# Learned estimates of DFT results (not simulated directly)

| Compound | Space group | Functional | Shear modulus [GPa] |
|---|---|---|---|
| Pb2Ta2O7 | #12 | ML-r2SCAN+rVV10 | 28 |
| Ce4Sb2Pt2Se | C2/m | ML-r2SCAN+rVV10 | 30 |
| Ni7AlAs2 | #139 | ML-r2SCAN meta-GGA | 71 |
| YRhLa2 | #155 | ML-r2SCAN meta-GGA | 14 |
| BiNOF6 | #205 | ML-r2SCAN+rVV10 | 13 |
| ScZn12 | #139 | ML-r2SCAN meta-GGA | 59 |
| SrHfPt | #129 | ML-r2SCAN meta-GGA | 24 |
| Ba2MgZnS4 | #123 | ML-r2SCAN meta-GGA | 25 |
| CaNiGa | P-62m | ML-DFT (PBEsol) | 30 |
| Ga3Al5N8 | #27 | ML-r2SCAN meta-GGA | 125 |
| InSi3S | P3m1 | ML-r2SCAN+rVV10 | 29 |
| La4Sb3As | #2 | ML-r2SCAN+rVV10 | 34 |
| ScBaPtGa | #119 | ML-r2SCAN meta-GGA | 16 |
| Cu2Tc3Ni3Ge2 | Pmmm | ML-r2SCAN meta-GGA | 80 |
| WMoPt6 | P-6m2 | ML-r2SCAN meta-GGA | 103 |
| GdRh2B2C | I4/mmm | ML-r2SCAN meta-GGA | 59 |
| Ti(OH)Br | #12 | ML-r2SCAN+rVV10 | 20 |
| Mg2Pt2In | Immm | ML-r2SCAN meta-GGA | 38 |
| AgGePS | #29 | ML-r2SCAN meta-GGA | 26 |
| Mg4Cd2As2PCl6 | P1 | ML-r2SCAN+rVV10 | 11 |
| Sr2TiMoO6 | #225 | ML-r2SCAN meta-GGA | 103 |
| Hf6GePdRh2 | #83 | ML-r2SCAN meta-GGA | 45 |
| GeV3O9 | #9 | ML-r2SCAN+U | 32 |
| Os4ZnIn6P | #99 | ML-r2SCAN meta-GGA | 71 |